compound & space group & theory & predicted energy band gap [eV] \\
\hline
Ca$_3$Cu$_{12}$VSn$_{16}$O$_{48}$ & Fmm2 & ML-HSE & 1.6 \\
Cs$_5$Ag$_5$ZnP$_4$ & P2/m & ML-HSE06 with spin-orbit coupling & 1.9 \\
Cd$_4$In$_8$Sn$_4$AsP$_{15}$ & Cm & ML-HSE & 1.2 \\
RbHgTe & C2/m & ML-HSE & 1.3 \\
Rb2(SH3)2C2 & C2/m & ML-HSE & 4.8 \\
CsSc3NaSe4 & I-4 & ML-HSE & 0.1 \\
Na3VNb2O6 & P63/mmc & ML-HSE & 2.1 \\
BaAgCuPbTe$_4$ & P3$_1$ & ML-HSE & 0.0 \\
NaLi$_7$Sn$_4$Te$_{10}$ & C2/c & ML-HSE & 1.4 \\
silver arsenate (Ag$_3$AsO$_4$) & P$\bar{4}$3n & ML-G0W0 with spin-orbit coupling & 1.4 \\
HgCdSi2As4 & Pc & ML-HSE & 1.1 \\
ZnInNiCl6 & P312 & ML-HSE & 1.7 \\
BaY$_2$S$_6$ & Pnma & ML-HSE & 2.0 \\
Na$_6$ZnS$_4$ & P6$_3$mc & ML-DD-RSH-CAM with spin-orbit coupling & 4.5 \\
Na$_3$CuBi$_2$Sb$_2$O$_{12}$ & R$\bar{3}$ & ML-HSE & 1.9 \\
CdSb$_2$Se$_2$S$_2$ & R$\bar{3}$m & ML-HSE06+D3 & 0.8 \\
CsRbN$_2$F$_{12}$ & C2/c & ML-HSE & 5.0 \\
CdBe2Te3 & Fdd2 & ML-HSE & 2.7 \\
K$_6$Ta$_2$GeTe$_4$Se$_4$S$_2$ & P$\bar{1}$ & ML-HSE & 1.9 \\
Rb$_2$LiInSb$_2$Te$_2$Se$_4$ & P$\bar{3}$m1 & ML-HSE & 1.0 \\
Al7In24GaP32 & P-421m & an ML model of an optimally tuned hybrid with spin-orbit coupling & 1.9 \\
Mg$_4$TeSe$_2$S & I$\bar{4}$2m & ML-HSE & 3.3 \\
I$_{12}$Ga$_4$BiP$_{15}$ & I$\bar{4}$3m & ML-G0W0 with spin-orbit coupling & 2.3 \\
Na$_2$Mg$_{12}$ScAlO$_{16}$ & Pc & ML-DD-r2SCANH & 8.1 \\